Surrogate-model predictions for materials that may not exist.

ML-r2SCAN predicts that Sn7Zr3O20 (Cmmm, No. 65) (remark: without LO-TO splitting) has a highest zone-center phonon of 781 cm-1.
ML-HSE06 gives a vanadium dopant on a Ti site in K2TiO3 (potassium metatitanate) (Cmcm, No. 63) (remark: further charges may be stable) a transition level above valence band (+1/0) of 2.8 eV.
ML-r2SCAN predicts that NbCrN on H-terminated diamond(001) has an interface energy of 1.6 J/m².
ML-r2SCAN+rVV10 with HSE06 band edges gives Fm-3m YB12(100) on P-3m1 BaMg2P2(10-11) (remark: this method failed a lab check) an electron barrier of 0.3 eV.
an ML model of an optimally tuned hybrid with spin-orbit coupling gives NiSrO2 (P3121, No. 152) an estimated band gap of 3.7 eV.
ML-HSE06 predicts that Li on Ca's site in CaMg(CO3)2 (R-3) (remark: further charges may be stable) has a transition level above valence band (0/-1) of 0.9 eV.
ML-r2SCAN+rVV10 with HSE06 band edges predicts that orthorhombic germanium monosulfide (100) on a titanium dioxide (112) [I41/amd] substrate has a valence offset (film less substrate) of 3.1 eV.
ML-r2SCAN predicts that Ga3RhLa (I4mm, No. 107) has a plasma frequency of 4.7 eV.